ML-r²SCAN predicts that ScZr2Mn9 [R-3m] has a bulk modulus (K) of 71 GPa.
ML-r²SCAN gives tetragonal SrZn4Ge3 [P4/mmm] a bulk modulus (K) of 68 GPa.